Provenance: each value below was estimated by a machine-learned model emulating the named method, and none was calculated or measured. Some random noise has been added.

ML-HSE06 pair binding strength (energy by which the neutral pair lies below its separate neutral constituents) for an interstitial W atom as a nearest neighbour of H at an interstitial site in BeO (P63mc): 1.5 eV.
The short answer is that the ML-HSE06 binding energy (drop in energy from two distant neutral defects to one neutral pair) for Br on the O sublattice next to H substituting for O in litharge-type SnO is about 0.9 eV.
When the nearest-neighbour pair of an empty O lattice site and La occupying one Si site in Si2N2O is treated with ML-HSE06, the association energy (energy released on pairing, with all species neutral) is about 4.4 eV.
For the binding energy (cost of moving the two defects far apart, all species neutral) for the 1NN complex of the Ga-on-Mo substitution with the Mo monovacancy in bulk 2H-MoS2, the ML-HSE06 value is 0.58 eV.
In this work, the neutral complex binding energy for a single As atom replacing Ge with the S_O substitutional defect as its nearest neighbour in rutile GeO2 at the ML-HSE06 level is about 0.0 eV.
Note that the ML-HSE06 pair binding energy (neutral charge states, negative if unbound) for Sb on the Ge sublattice in the first coordination shell of an extra Pd atom between lattice sites in rutile GeO2 is 0.0 eV.
At the ML-HSE06 level, the pair dissociation energy (energy needed to split the neutral pair into isolated neutral defects) for an interstitial Pt atom immediately neighbouring Br on the O sublattice in rutile TiO2 is -0.3 eV.
The predicted binding energy (neutral pair relative to its separate neutral parts, positive if bound) for Be at a site normally held by Ce adjacent to interstitial Ag in CeO2, using ML-HSE06, is 4.5 eV.
For vanadium substituting for Ca with a single Bi atom replacing F as its nearest neighbour in fluorite CaF2, ML-HSE06 gives the binding energy (neutral pair relative to its separate neutral parts, positive if bound) as about 5.6 eV.
Method: ML-HSE06; property: complex binding energy (sum of the two neutral formation energies minus that of the neutral pair); structure: Cr on the Zr sublattice as a nearest neighbour of the Ti_i defect in Hf0.5Zr0.5O2 in hafnia's polar orthorhombic form, with Hf and Zr in alternate (001) planes; value: 6.2 eV.
Going by ML-HSE06, the defect-defect binding energy for a defect pair in LaAlO3 with substitutional Sb on the O site next to one Fe atom in an interstitial position (remark: all defects neutral) should be 3.0 eV.
Q: What is the ML-HSE06 binding energy (separated minus paired, all defects neutral) for the Si-on-S substitution and a single C atom replacing Zn in adjacent positions in the zinc-blende ZnS lattice? A: 4.6 eV.
Using ML-HSE06, we find that the binding energy (energy released when two neutral defects form a neutral pair) for the centre in monolayer WSe2 resulting from the capture of an extra Pd atom on the monolayer by the W monovacancy is 3.98 eV.
For B at an interstitial site and an interstitial Cl atom in adjacent positions in the AlAs lattice, the ML-HSE06 pair binding energy (energy of the isolated neutral defects minus that of the neutral pair) is about 2.7 eV.
We consider rutile SnO2 with the H_O substitutional defect sitting right next to a single Na interstitial, for which the ML-HSE06 defect-pair binding energy (all species neutral, positive for attraction) is 1.0 eV.
In the case of a single O vacancy next to one Fe atom in place of a host Ge atom in quartz-type GeO2 (remark: all defects neutral), the pairwise binding energy from ML-HSE06 is about 2.1 eV.
[ML-HSE06] The complex binding energy (sum of the two neutral formation energies minus that of the neutral pair) for an interstitial Cr atom paired with interstitial H at nearest-neighbour distance in quartz-type GeO2 is 0.9 eV.
